Estimated by a model fitted to DFT

With ML-HSE06 hybrid DFT, we obtain for the Mo_Ga–Al_Ga pair in β-gallia a binding energy (positive if they attract) (Fermi level at mid-gap) of -0.02 eV.

With estimated HSE06 hybrid DFT, we obtain for the Li_Hf–Al_Hf pair in baddeleyite-type hafnium dioxide a binding energy (positive if they attract) (Al_Hf(-1) + Li_Hf(-3) → Al_Hf–Li_Hf(-4)) of -0.17 eV.

Calculations on the In_Si–F_Si pair in elemental silicon (Si) with ML-HSE06 hybrid DFT yield a binding energy (positive if they attract) (F_Si(+2) + In_Si(-1) → F_Si–In_Si(+1)) of 2.23 eV.

Calculations on the K_i–Cl_N pair in gallium(III) nitride (GaN) with ML-predicted HSE06 hybrid DFT yield a binding energy (positive if they attract) (Fermi level at the conduction band's bottom) of 0.13 eV.

Calculations on the Li_i–Ge_Zn pair in zinc(II) oxide (ZnO) with estimated HSE06 hybrid DFT yield a binding energy (positive if they attract) (between neutral defects) of 0.09 eV.

With ML-estimated HSE06 hybrid DFT, we obtain for the Sr_Si–Mg_Si pair in α-quartz silicon dioxide a binding energy (positive if they attract) (between neutral defects) of 4.14 eV.

Calculations on the F_i–Sb_Si pair in 4H-carborundum with surrogate HSE06 hybrid DFT yield a binding energy (positive if they attract) (Fermi level at the valence band's top) of -0.45 eV.

With estimated HSE06 hybrid DFT, we obtain for the O_i–Sc_Si pair in zinc blende SiGe (long-range-ordered alloy) a binding energy (positive if they attract) (between neutral defects) of 0.35 eV.

With surrogate HSE06 hybrid DFT, we obtain for the Y_Al–N_Al pair in aluminium nitride (AlN) a binding energy (positive if they attract) (N_Al(+1) + Y_Al(0) → N_Al–Y_Al(+1)) of 0.69 eV.

With surrogate HSE06 hybrid DFT, we obtain for the Na_i–Be_C pair in diamond (carbon) a binding energy (positive if they attract) (Be_C(-1) + Na_i(+1) → Be_C–Na_i(0)) of 2.31 eV.

Calculations on the C_i–Zn_Al pair in alpha-aluminium oxide (R-3c, rhombohedral) with ML-estimated HSE06 hybrid DFT yield a binding energy (positive if they attract) (Zn_Al(-1) + C_i(+4) → Zn_Al–C_i(+3)) of 2.53 eV.

Calculations on Li on In's site next to Si on Zn's site in InGaZnO4 (P2/m) (an ordered alloy) with surrogate HSE06 hybrid DFT yield a binding energy (positive if they attract) (Li_In(-1) + Si_Zn(+2) → Li_In–Si_Zn(+1)) of 0.88 eV.

Calculations on the Y_Hf–Re_Zr pair in monoclinic hafnium zirconate (HfZrO4) (Pc, monoclinic) (long-range-ordered alloy) with ML-estimated HSE06 hybrid DFT yield a binding energy (positive if they attract) (Re_Zr(+3) + Y_Hf(-1) → Re_Zr–Y_Hf(+2)) of 0.56 eV.